Estimates for ideal, clean interfaces

## B2 VTc(110) grown on α-BiNbO4(100)
estimated r2SCAN+rVV10 results
remark: this method failed a lab check: work of separation
interface separation energy: 2.4 J/m^2

## orthorhombic Y3Ge4(001) grown on bcc Nb(110)
estimated r2SCAN+rVV10 results
interface separation energy: 3.03 J/m^2

## TaN(10-10) (P-62m) grown on cubic BaF2(110)
estimated r2SCAN+rVV10 results
remark: this method failed a lab check: work of separation
interface separation energy: 1.38 J/m^2

## tetragonal SmSF(001) grown on cubic Cu3TaS4(100)
estimated r2SCAN+rVV10 results
interface separation energy: 0.76 J/m^2

## hexagonal V2AlC(0001) grown on hexagonal Hf5Ge3(0001)
estimated r2SCAN+rVV10 results
interface separation energy: 4.16 J/m^2

## trigonal Ti2O(0001) grown on orthorhombic Ti6Ge5(010)
estimated r2SCAN+rVV10 results
interface separation energy: 4.29 J/m^2

## cubic LuMg(100) grown on tetragonal W2B(001)
estimated r2SCAN+rVV10 results
interface separation energy: 3.68 J/m^2

## hcp Os(10-10) grown on cubic Mg3NF3(100)
estimated r2SCAN+rVV10 results
remark: this method failed a lab check: work of separation
interface separation energy: 2.03 J/m^2

## Fd-3m TiW(111) [bcc (111)] on I4/mmm Y2BiO2(103)
estimated r2SCAN+rVV10 results
interface separation energy: 2.12 J/m^2

## tetragonal TiAl(101) grown on aragonite-type LaBO3(100)
estimated r2SCAN+rVV10 results
remark: this method failed a lab check: work of separation
interface separation energy: 1.52 J/m^2

## rhombohedral RbErS2(0001) grown on cubic Cs2TeBr6(111)
estimated r2SCAN+rVV10 results
interface separation energy: 0.35 J/m^2

## tetragonal V3B2(110) grown on orthorhombic Bi2SiO5(100)
estimated r2SCAN+rVV10 results
remark: this method failed a lab check: work of separation
interface separation energy: 4.84 J/m^2

## Pnma NiSi(011) on P4/nmm AgLaOS(001)
estimated r2SCAN+rVV10 results
remark: this method failed a lab check: work of separation
interface separation energy: 2.01 J/m^2

## cubic Co2MnSi(111) grown on orthorhombic Nb3B4(001)
estimated r2SCAN+rVV10 results
interface separation energy: 4.88 J/m^2

## tetragonal Ta2Ni(211) grown on tetragonal YSi2(103)
estimated r2SCAN+rVV10 results
interface separation energy: 3.99 J/m^2

## orthorhombic SrCaGe(100) grown on tetragonal BaTe2(100)
estimated r2SCAN+rVV10 results
interface separation energy: 1.43 J/m^2

## hexagonal Co(10-11) grown on hexagonal Zr(0001)
estimated r2SCAN+rVV10 results
interface separation energy: 4.48 J/m^2

## tetragonal AgInS2(101) grown on tetragonal ScPO4(100)
estimated r2SCAN+rVV10 results
interface separation energy: 0.39 J/m^2

## cubic LaSn3(100) grown on bcc Mo(100)
estimated r2SCAN+rVV10 results
interface separation energy: 3.23 J/m^2

## orthorhombic Ir2Si(010) grown on cubic YIr2(110)
estimated r2SCAN+rVV10 results
interface separation energy: 4.71 J/m^2

## AlB2-type YSi2(10-11) grown on WC-type ZrTe(10-11)
estimated r2SCAN+rVV10 results
interface separation energy: 1.85 J/m^2

## hexagonal Tc(0001) grown on bcc Mo(111)
estimated r2SCAN+rVV10 results
interface separation energy: 4.6 J/m^2

## rock-salt KI(100) grown on tetragonal Sr3Ti2O7(001)
estimated r2SCAN+rVV10 results
interface separation energy: 0.31 J/m^2

## Cmcm CaTi2O4(001) on Pm-3m PrHg(111)
estimated r2SCAN+rVV10 results
interface separation energy: 1.83 J/m^2

## L21 Co2MnAl(111) grown on cubic GaP(110)
estimated r2SCAN+rVV10 results
remark: this method failed a lab check: work of separation
interface separation energy: 2.89 J/m^2

## trigonal HfSe2(0001) grown on tetragonal Zr3GeO8(001)
estimated r2SCAN+rVV10 results
interface separation energy: 0.25 J/m^2

## tetragonal Mo5Ge3(100) grown on cubic ThN(100)
estimated r2SCAN+rVV10 results
interface separation energy: 2.64 J/m^2

## hexagonal TiB2(0001) grown on hexagonal ZrNi3(10-11)
estimated r2SCAN+rVV10 results
interface separation energy: 5.61 J/m^2

## β-W(111) grown on rhombohedral PtTe(0001)
estimated r2SCAN+rVV10 results
interface separation energy: 2.96 J/m^2

## R-3m NaRhO2(0001) on P-3m1 Ge2As2Te5(0001)
estimated r2SCAN+rVV10 results
interface separation energy: 0.66 J/m^2

## bcc W(110) grown on rhombohedral NaYS2(10-14)
estimated r2SCAN+rVV10 results
remark: this method failed a lab check: work of separation
interface separation energy: 1.3 J/m^2

## orthorhombic Ni3B(010) grown on SiC(110) (F-43m)
estimated r2SCAN+rVV10 results
remark: this method failed a lab check: work of separation
interface separation energy: 4.51 J/m^2